Compound  Space group  Method  Predicted excess of the optical onset over the energy gap [eV]
C5H10FNO  P212121  ML-r2SCAN+rVV10 shifted to the HSE06 gap  0.095
Y3CrSe6  Pnnm  ML-r2SCAN shifted to the HSE06 gap  0.674
In₂BeB₃PO₁₀  Cmmm  ML-r2SCAN shifted to the HSE06 gap  0.502
BH₁₀NO₆  Pmna  ML-r2SCAN+rVV10 shifted to the HSE06 gap  0.728
Ru₂Ni₂Sr₈O₁₃  C2/m  ML-r2SCAN+U shifted to the HSE06 gap  0.069
C15H11NO3  P-1  ML-r2SCAN+rVV10 shifted to the HSE06 gap  0.058
AlLi₂F₆  Pba2  ML-r2SCAN shifted to the HSE06 gap  0.031
BiZnCs₄AsH₂  P2₁/m  ML-r2SCAN+rVV10 shifted to the HSE06 gap  0.214